Machine-learning estimates, not calculations

Crystal & Symmetry & Case & Functional & Remark & Result \\
\hline
monoclinic ZrO2 & - & Si in place of one Zr atom paired with a Co interstitial & ML-HSE06 & shallow levels aren't counted & ε(+1/0) above the valence band maximum 3.88 eV \\
bixbyite In2O3 & - & interstitial Fe directly beside a single H interstitial & ML-predicted HSE06 & shallow levels aren't counted & thermodynamic +2/+1 level above the valence band 2.02 eV \\
wurtzite AlN & - & complex of scandium replacing an aluminum atom and strontium on the aluminum site & estimated HSE06 & shallow levels aren't counted & energy of the 0/-1 transition above the valence band top 1.25 eV \\
wurtzite GaN & P63mc & complex of an As_N substitution and substitutional Nb on the Ga sublattice & ML-predicted HSE06 & shallow levels aren't counted & energy of the +2/+1 transition above the valence band top 2 eV \\
diamond & - & complex of an extra, interstitial C atom and a N interstitial & estimated HSE06 & shallow levels aren't counted & ε(0/-1) above the valence band maximum 3.65 eV \\
rutile GeO2 & - & Sn on Ge's site next to interstitial Fe & ML-predicted HSE06 & shallow levels aren't counted & transition level for +1/0 relative to the VBM 3.41 eV \\
diamond cubic Si & Fd-3m & interstitial Ni atom immediately neighbouring a vacancy left by a missing Si atom & ML-estimated HSE06 & shallow levels aren't counted & 0/-1 level relative to the VBM 0.57 eV \\
wurtzite ZnO & - & first-neighbour pair formed by the Re-on-Zn substitution and the Sc_Zn substitutional defect & ML-estimated HSE06 & shallow levels aren't counted & E(+3/+2) − E_VBM 1.48 eV \\
zinc-blende AlAs & - & Ag replacing an Al atom paired with a Hf atom occupying an Al site & ML-estimated HSE06 & shallow levels aren't counted & transition level above valence band (0/-1) 0.8 eV \\
β-Si3N4 & - & Sn_Si substitution next to interstitial Cr & ML-predicted HSE06 & shallow levels aren't counted & energy of the +2/+1 transition above the valence band top 1.33 eV \\
HfZrO4 & Pc & nearest-neighbor pair of W at a Zr site and Ti on the Hf site, an ordered alloy & ML-predicted HSE06 & shallow levels aren't counted & transition level above valence band (+1/0) 3.53 eV \\
4H-SiC & - & Mg replacing a Si atom next to a Ti_C substitution & ML-estimated HSE06 & shallow levels aren't counted & 0/-1 charge-state transition energy above the VBM 1.71 eV \\
α-Al2O3 & - & Ca on the Al site next to Zn at an Al site & surrogate HSE06 & shallow levels aren't counted & transition level for -1/-2 relative to the VBM 1.85 eV \\
rock-salt MgO & - & Be on Mg's site next to interstitial N & surrogate HSE06 & shallow levels aren't counted & (0/-1) level measured from the valence band maximum 3.04 eV \\
wurtzite BeO & P63mc & Cd_Be substitution next to an O_i interstitial & surrogate HSE06 & shallow levels aren't counted & ε(0/-2) above the valence band maximum 5.16 eV \\
2H-WS2 & P63/mmc & Mg_W-Te_S pair & surrogate HSE06 & shallow levels aren't counted & ε(-2/-3) above the valence band maximum 1.04 eV \\
crystalline InGaZnO4, with Ga and Zn ordered in rows & - & one Nb atom in place of a host Zn atom next to one Li atom in place of a host Ga atom & surrogate HSE06 & shallow levels aren't counted & +1/0 level relative to the VBM 2.83 eV \\
rutile (TiO2) & - & nearest-neighbor pair of a Be_i interstitial and carbon replacing a titanium atom & ML-HSE06 & shallow levels aren't counted & thermodynamic charge transition level (+1/0) from the valence band 2.83 eV \\
zinc-blende ZnS & F-43m & single Be interstitial adjacent to substitutional C on the S site & surrogate HSE06 & shallow levels aren't counted & ε(+1/0) − E_V 0.53 eV \\
β-Ga2O3 & - & Be on Ga's site next to Se on O's site & estimated HSE06 & shallow levels aren't counted & +1/-1 charge-state transition energy above the VBM 2.03 eV \\
ferroelectric orthorhombic HfO2 & - & Y on Hf's site next to interstitial Co & ML-predicted HSE06 & shallow levels aren't counted & transition level above valence band (+2/+1) 1.73 eV \\
zinc-blende InP & - & In on P's site next to Mo on In's site & ML-predicted HSE06 & shallow levels aren't counted & thermodynamic charge transition level (0/-1) from the valence band 1.1 eV \\
hexagonal La2O3 & P-3m1 & Sc on La's site next to interstitial O & ML-estimated HSE06 & shallow levels aren't counted & ε(0/-2) referenced to the valence band edge 2.12 eV \\
rhombohedral LaAlO3 & R-3c & tin atom occupying an aluminum site next to zinc on the lanthanum site & ML-predicted HSE06 & shallow levels aren't counted & 0/-2 charge-state transition energy above the VBM 4.92 eV \\